Estimates, from a fitted model

Columns: ML-estimated energy gap [eV]; ML-estimated enthalpy of formation [eV/atom]; ML-estimated Debye θ [kelvin]
La₆Zn₄Ge₈S₂₉ = 2.8 -1.24 280
Ca3FeBrO4 = 2.3 -2.73 380
GdMg₃I₉O₂₇ = 4.2 -1.02 260
AgGa0.61In0.39Te2 = 1.2 -0.31 170
Cu₉Sb₃Te₁₂Ir₆S₁₆ = 0.61 -0.31 210
Sr₂MgP₂ = 1.9 -1.18 320
Rb7CdSb2As = 0.8 -0.50 130
Rb₂Si₂Pd₃S₈ = 2.0 -0.87 200